Rough figures, taken from calculations and perturbed at random

[approximate r2SCAN] Si (space group Fd-3m), Pt migration by the interstitial mechanism, diamond-cubic, charge 0: 3D migration barrier = 0.33 eV
[approximate r2SCAN] rocksalt MgO, migration of the Ti interstitial, 4+ charge state (remark: In r2SCAN another form that isn't compact lies up to 0.3 eV below the one that the barrier counts from): 3D migration barrier = 2.48 eV
[approximate HSE06] GaSb (space group F-43m), S migration by the interstitial mechanism, zinc-blende, charge 0 (remark: The final single points moved r2SCAN's barrier by -0.23 eV, so it depends on the k-points, or on which electronic state a run finds): 3D migration barrier = 0.71 eV
[approximate HSE06] rhombohedral YOF, diffusion of the Hf_Y-Vac_Y complex, 2- charge state: migration energy in the (0 0 1) plane = 2.99 eV
[approximate r2SCAN] orthorhombic YF₃, migration of the Fe interstitial, 3+ charge state, unpaired electrons: 5: energy barrier for migration along [0 1 0] = 1.73 eV
[approximate r2SCAN] hcp Ti, migration of the H interstitial: 3D migration barrier = 0.59 eV
[approximate r2SCAN] bixbyite Y₂O₃, migration of the La interstitial, 3+ charge state: 3D migration barrier = 2.15 eV
[approximate HSE06] diamond-cubic C, migration of the As interstitial, 1- charge state (remark: The program warned of excitonic_instability at the lowest form or on the highest hop, so an electronic state may not be the lowest; At the highest saddle the closed shell isn't the lowest electronic state; If the spin changes on the way, to 2 unpaired electrons, the barrier in r2SCAN could be as low as 7.31 eV; If the spin changes on the way, to 2 unpaired electrons, the barrier in HSE06 could be as low as 7.57 eV): 3D migration barrier = 8.15 eV
[approximate r2SCAN] monoclinic ZrO₂, migration of the Ag interstitial, 1+ charge state: 3D migration barrier = 2.13 eV
[approximate r2SCAN] β-Ga₂O₃, migration of the Cl interstitial, 1- charge state: energy barrier for migration along [0 1 0] = 0.14 eV
[approximate r2SCAN] Al2O3 (space group C2/m), F migration by the interstitial mechanism, θ-phase, charge -1: energy barrier for migration along [0 1 0] = 0.74 eV
[approximate HSE06] garnet Y₃Al₅O₁₂, migration of the Au interstitial, 1- charge state (remark: r2SCAN's barrier changed by +0.37 eV from the smaller supercell to the larger, so it may not be converged in the cell's size; In r2SCAN a form with the displaced host atom further from the guest, or the host further rearranged, lies up to 0.9 eV below the lowest compact form): 3D migration barrier = 1.42 eV
[approximate r2SCAN] hcp Ru, diffusion of the Mn_Ru-Vac_Ru complex: 3D migration barrier = 1.9 eV
[approximate r2SCAN] bixbyite Sc₂O₃, migration of the Mo interstitial, 2+ charge state, unpaired electrons: 2: 3D migration barrier = 2.44 eV
[approximate HSE06] zincblende GaP, migration of the Sb interstitial, 1- charge state: 3D migration barrier = 1.5 eV
[approximate r2SCAN] fluorite-type CaF₂, migration of the In interstitial, 3+ charge state (remark: r2SCAN's barrier changed by -0.52 eV from the smaller supercell to the larger, so it may not be converged in the cell's size; In r2SCAN a form with the displaced host atom further from the guest, or the host further rearranged, lies up to 0.4 eV below the lowest compact form; The lowest form's or the saddle's largest moves, in the smaller cell and then in HSE06, add up to over 0.8 Å, so HSE06's value is less sure): 3D migration barrier = 1.93 eV